Estimated by a model fitted to DFT

ML-predicted r2SCAN+rVV10 run on Ti(0001) in contact with Al-terminated Nb2AlC(0001) (211 MAX type) (remark: this method has passed no lab check, and failed one on pairs that react) finished: work of separation (WoS) = 3.95 J/m²